{"compound": "SrMnTi2", "space_group": "P21/m", "method": "ML-r2SCAN meta-GGA", "Poisson ratio": 0.26}
{"compound": "monoclinic Sr6ON2F3", "space_group": "C2/m", "method": "ML-r2SCAN meta-GGA", "Poisson ratio": 0.26}
{"compound": "tetragonal CCrPt6", "space_group": "P4/mmm", "method": "ML-r2SCAN meta-GGA", "Poisson ratio": 0.36}
{"compound": "LiMgPdSn-type MnCoNiAl", "method": "ML-r2SCAN meta-GGA", "Poisson ratio": 0.24}